Rough figures, taken from calculations and perturbed at random

monoclinic HfO2, Lu(Hf)–Si(Hf) pair
functional: approximate HSE06
binding energy of the complex (neutral pair from neutral constituents, > 0 is attractive): 0.62 eV

Si, C(Si)–P(Si) pair
functional: approximate HSE06
E(0/+) - E_VBM: 1.07 eV

monoclinic ZrO2, Nb(Zr)–Y(Zr) pair
functional: approximate HSE06
binding energy of the complex (Nb(Zr)^{0} + Y(Zr)^{-} → (Nb(Zr)–Y(Zr))^{-}, > 0 is attractive): 0.4 eV

4H-SiC, Ge(Si)–F(i) pair
functional: approximate HSE06
binding energy of the complex (Ge(Si)^{0} + F(i)^{+} → (Ge(Si)–F(i))^{+}, > 0 is attractive): 0.09 eV

corundum (Al2O3), Zn(Al)–Zr(Al) pair
functional: approximate HSE06
binding energy of the complex (Zn(Al)^{0} + Zr(Al)^{+} → (Zn(Al)–Zr(Al))^{+}, > 0 is attractive): 0.23 eV

GaN (gallium nitride), In(Ga)–O(N) pair
functional: approximate HSE06
binding energy of the complex (neutral pair from neutral constituents, > 0 is attractive): -0.13 eV

bixbyite In2O3, Mo(In)–H(i) pair
functional: approximate HSE06
E(2+/3+) - E_VBM: 2.18 eV